Surrogate-model predictions

compound	symmetry	case	method	remark	result
carbon (C)	Fd$\bar{3}$m	B on a lattice site next to Fe on a lattice site	ML-HSE06	-	binding energy (> 0 is attractive) for ($\mathrm{B_{C}}$-$\mathrm{Fe_{C}}$) (q = +1) formed from $\mathrm{B_{C}}$ (q = -1) + $\mathrm{Fe_{C}}$ (q = +2) 3.09 eV
ferroelectric orthorhombic hafnium oxide	-	Nb replacing Hf next to an interstitial Mn atom	ML-estimated HSE06	shallow levels aren't counted	(3+/2+) thermodynamic transition level above the valence band edge 2.49 eV
zinc-blende GaAs	F-43m	interstitial Cr next to interstitial Li	ML-predicted HSE06	-	binding energy (> 0 is attractive) for ($\mathrm{Cr_{i}}$-$\mathrm{Li_{i}}$) (q = +1) formed from $\mathrm{Cr_{i}}$ (q = 0) + $\mathrm{Li_{i}}$ (q = +1) 0.26 eV
alpha-tin monoxide	-	Ga replacing Sn next to Lu replacing Sn	ML-predicted HSE06	-	binding energy (> 0 is attractive) for p-type limit, E$_F$ = E$_v$ 0.36 eV
zinc telluride (ZnTe)	-	Zr hopping between interstitial positions, q = 0	ML-estimated r2SCAN	-	migration barrier 1.37 eV
4H-silicon carbide	-	Mg replacing C next to an interstitial O atom	ML-HSE06	shallow levels aren't counted	(+/0) thermodynamic transition level above the valence band edge 1.12 eV
HfZrO4	Pc	Lu on Hf's site next to Mg on Zr's site, an ordered alloy	surrogate HSE06	-	binding energy (> 0 is attractive) for ($\mathrm{Lu_{Hf}}$-$\mathrm{Mg_{Zr}}$) (q = +2) formed from $\mathrm{Lu_{Hf}}$ (q = +1) + $\mathrm{Mg_{Zr}}$ (q = +1) 0.9 eV
β-gallium oxide	C2/m	vacancy-mediated Re diffusion on the Ga sublattice, q = -4	ML-r2SCAN	-	migration barrier 2.28 eV
hafnium silicate (HfSiO$_4$)	I4$_1$/amd	C replacing Hf next to Fe replacing Si	ML-HSE06	-	binding energy (> 0 is attractive) for ($\mathrm{C_{Hf}}$-$\mathrm{Fe_{Si}}$) (q = -2) formed from $\mathrm{C_{Hf}}$ (q = 0) + $\mathrm{Fe_{Si}}$ (q = -2) 1.57 eV
alpha-Al2O3	R-3c	Sc on Al's site next to Zr on Al's site	ML-predicted HSE06	-	binding energy (> 0 is attractive) for ($\mathrm{Sc_{Al}}$-$\mathrm{Zr_{Al}}$) (q = -3) formed from $\mathrm{Sc_{Al}}$ (q = -2) + $\mathrm{Zr_{Al}}$ (q = -1) 1.27 eV
h-boron nitride	-	La replacing B next to Na replacing B	ML-HSE06	-	binding energy (> 0 is attractive) for ($\mathrm{La_{B}}$-$\mathrm{Na_{B}}$) (q = +2) formed from $\mathrm{La_{B}}$ (q = +2) + $\mathrm{Na_{B}}$ (q = 0) 2.78 eV
AlN	P63mc	Cd migration by the vacancy mechanism, wurtzite, on Al's site, paired with a vacancy of Al, charge -4	surrogate r2SCAN	-	migration barrier 2.41 eV
β-silicon nitride	-	As replacing N next to K replacing Si	ML-predicted HSE06	shallow levels aren't counted	(+/0) thermodynamic transition level above the valence band edge 1.64 eV
diamond cubic Si	Fd-3m	interstitial Cr next to interstitial Si	surrogate HSE06	-	binding energy (> 0 is attractive) for ($\mathrm{Cr_{i}}$-$\mathrm{Si_{i}}$) (q = 0) formed from $\mathrm{Cr_{i}}$ (q = +1) + $\mathrm{Si_{i}}$ (q = -1) 2.24 eV
rutile germanium dioxide	P4$_2$/mnm	Ba replacing Ge next to a missing O atom	ML-HSE06	-	binding energy (> 0 is attractive) for ($\mathrm{Ba_{Ge}}$-$\mathrm{V_{O}}$) (q = 0) formed from $\mathrm{Ba_{Ge}}$ (q = -2) + $\mathrm{V_{O}}$ (q = +2) 3.36 eV
monoclinic zirconia	P2$_1$/c	Cr hopping between interstitial positions, q = +4	estimated r2SCAN	-	migration barrier 2.18 eV
cuprite (cuprous oxide)	-	Mo replacing Cu next to Sc replacing Cu	ML-HSE06	-	binding energy (> 0 is attractive) for ($\mathrm{Mo_{Cu}}$-$\mathrm{Sc_{Cu}}$) (q = 0) formed from $\mathrm{Mo_{Cu}}$ (q = 0) + $\mathrm{Sc_{Cu}}$ (q = 0) 0.28 eV
low quartz (silica)	-	C replacing Si next to Te replacing O	ML-estimated HSE06	-	binding energy (> 0 is attractive) for E$_F$ = E$_v$ + E$_g$/2 1.73 eV
diamond-cubic Ge	Fd-3m	interstitial Be next to interstitial Be	ML-estimated HSE06	-	binding energy (> 0 is attractive) for ($\mathrm{Be_{i}}$-$\mathrm{Be_{i}}$) (q = +2) formed from $\mathrm{Be_{i}}$ (q = 0) + $\mathrm{Be_{i}}$ (q = +2) 1.17 eV
rutile (titanium dioxide)	-	B replacing Ti next to C replacing O	ML-estimated HSE06	-	binding energy (> 0 is attractive) for ($\mathrm{B_{Ti}}$-$\mathrm{C_{O}}$) (q = -3) formed from $\mathrm{B_{Ti}}$ (q = -1) + $\mathrm{C_{O}}$ (q = -2) 0.35 eV
CaF2	Fm-3m	Ge migration by the interstitial mechanism, fluorite-type, charge 0	ML-predicted HSE06	-	migration barrier 0.75 eV
bixbyite indium oxide	Ia$\bar{3}$	C replacing O next to Nb replacing In	ML-estimated HSE06	-	binding energy (> 0 is attractive) for E$_F$ = E$_v$ + E$_g$/2 -2.65 eV
wurtzite ZnO	P63mc	Al on Zn's site next to interstitial F	surrogate HSE06	-	binding energy (> 0 is attractive) for E$_F$ = E$_v$ + E$_g$/2 0.76 eV
gallium nitride (GaN)	-	Ag replacing Ga next to Li replacing Ga	surrogate HSE06	shallow levels aren't counted	(3-/4-) thermodynamic transition level above the valence band edge 2.92 eV